{"formula": "IrHf2Te2", "sg": "R-3m", "case": "neutral iridium-site vacancy (VIr), iridium chemical potential at its upper limit", "xc": "ML-r2SCAN", "energy of formation [eV]": 2.05}
{"formula": "SrSO4 (strontium sulfate)", "sg": "Pnma", "case": "neutral strontium-site vacancy (VSr), strontium chemical potential at its upper limit", "xc": "ML-r2SCAN", "energy of formation [eV]": 12.19}
{"formula": "AgRa4SbS3", "sg": "P4/nmm", "case": "neutral sulfur-site vacancy (VS), sulfur chemical potential at its upper limit", "xc": "ML-r2SCAN", "energy of formation [eV]": 4.71}
{"formula": "Na2NpPuS4", "sg": "P2/m", "case": "neutral S vacancy, S-rich", "xc": "ML-r2SCAN", "energy of formation [eV]": 4.55}